Properties predicted by machine learning for known or invented materials (not calculations):

We ran ML-r²SCAN on CaMo2O7 (space group Imma) and found that its shear modulus G is 19.5 GPa. When monoclinic Ba2Co2Ge2C (space group C2/m) is calculated with ML-r²SCAN, the shear modulus G is 28.2 GPa.